formula, theory, remark, per-atom formation energy [eV/atom]
amorphous 63SiO₂-23SrO-14TiO₂ (mol%), ML-r2SCAN, a learned potential made the glass, -3.07